Machine-learning estimates, not calculations

Compound	Space group	Case	Method	Remark	Result
beta-Ga₂O₃	#12	pair made of niobium replacing gallium and tungsten replacing gallium	estimated HSE06	shallow levels aren't counted	E_CBM - E(4+/3+) 2.46 eV
4H-SiC	#186	pair made of zinc replacing silicon and an interstitial nitrogen atom	surrogate HSE06	shallow levels aren't counted	E_CBM - E(0/-) 1.84 eV
monoclinic HfO2	P21/c	Cd on Hf's site next to Na on Hf's site	ML-estimated HSE06	shallow levels aren't counted	E_CBM - E(-/2-) 4.43 eV
α-Al₂O₃	#167	pair made of cadmium replacing aluminum and iodine replacing oxygen	ML-estimated HSE06	shallow levels aren't counted	E_CBM - E(2+/+) 7.11 eV
argutite (GeO₂)	-	pair made of an interstitial lithium atom and an interstitial vanadium atom	ML-predicted HSE06	shallow levels aren't counted	E_CBM - E(2+/+) 0.68 eV
monoclinic ZrO₂	-	pair made of tungsten replacing zirconium and an interstitial chlorine atom	estimated HSE06	shallow levels aren't counted	donor ionization energy (+/0) 1.78 eV